# A fitted model's guesses for real and hypothetical materials

With ML-HSE06 hybrid DFT, we obtain for the (1-10) surface of K4Cr2FeF13 (space group P-1) (from the bulk band edges) an electron affinity of 3.74 eV.

Calculations on a (001)-oriented Ca₃AlN₃ surface (space group P2₁/c, monoclinic) (from the bulk band edges) with ML-HSE06 hybrid DFT yield an electron affinity of -0.59 eV.

With ML-HSE06 hybrid DFT, we obtain for the (10-1) surface of Cs3Si2As4 (space group P21/c) (from the bulk band edges) an electron affinity of 1.32 eV.

Calculations on a (011̄)-oriented BiSe₂Br₄ surface (space group P1̄, triclinic) (from the bulk band edges) with ML-r2SCAN+rVV10 yield an electron affinity of 5.50 eV.

With ML-HSE06 hybrid DFT, we obtain for a (112̄2)-oriented NiLaGaF₆ surface (space group P312, trigonal) (from the bulk band edges) an electron affinity of 1.99 eV.

Calculations on a (100)-oriented Ag₂GaInSe₄ surface (space group I4̄, tetragonal) (from the bulk band edges) with ML-r2SCAN meta-GGA yield an electron affinity of 5.13 eV.

Calculations on a (120)-oriented CsInSb₄ surface (space group Pnma, orthorhombic) (from the bulk band edges) with ML-HSE06 hybrid DFT yield an electron affinity of 3.38 eV.

With ML-HSE06 hybrid DFT, we obtain for the (10-17) surface of Ga2Te2S (space group R-3m) (from the bulk band edges) an electron affinity of 4.36 eV.